Surrogate-model predictions

1. monoclinic HfO2 [P21/c], Cu atom at an interstitial site next to interstitial Cu: ML-estimated HSE06 complex binding energy for total charge 0 1.02 eV